Neural-network predictions:

With ML-HSE06+SOC, we obtain for Al0.8125Ga0.1875Sb/In0.6875Ga0.3125As on In0.82Al0.18As(001) (remark: this method failed a lab check) a VBO (first layer − the second layer) of 0.35 eV.
Calculations on Ba2 Cl10 Cu1 Pd1 Sr1 [#12] with ML-r2SCAN+rVV10 yield an electron effective mass of 14.7 mₑ.
Calculations on In2 U1(10-11) [#191] with ML-DFT-LDA yield a work function of 4.15 eV.
With ML-r2SCAN on a learned potential's paths, we obtain for Ge diffusion via vacancies in Ge4 Pb1 Se1 Te4 [#160] (ion charge: 1, path: the easiest) a diffusion barrier of 1.32 eV.
Calculations on amorphous Ta86Ga8La6 oxide with ML-r2SCAN+rVV10 (remark: a learned potential made the glass) yield a dens. of 7.28 g cm⁻³.
With ML-r2SCAN+rVV10, we obtain for Ge1 Hg1 In10 Se6 Te12 [#1] an E_form of -0.42 eV/atom.
With ML-r2SCAN+rVV10, we obtain for F8 H26 N30 S2 [#14] an effective mass (holes) of 12.5 mₑ.
With ML-r2SCAN meta-GGA, we obtain for TaRh3 deposited on AlN(10-10) an interface energy E_int of 2.56 J m⁻².
Calculations on a film of rhombohedral BaTiO3(11-20) on cubic InAs(110) with ML-r2SCAN+rVV10 with HSE06 band edges yield a VBO (film − the substrate) of -3.06 eV.
Calculations on Ga1 La2 Ni1 S8 Sn1 [#15] with ML-r2SCAN+rVV10 yield a bulk modulus B0 of 62 GPa.
With ML-r2SCAN meta-GGA, we obtain for Cu1 Os3(010) [#59] an adsorption energy of H2O calculated with the r²SCAN functional of -0.54 eV.
With ML-GW (G₀W₀@r2SCAN), we obtain for Cl1 Cs1 Se3 U1 [#11] a predicted band gap of 1.51 eV.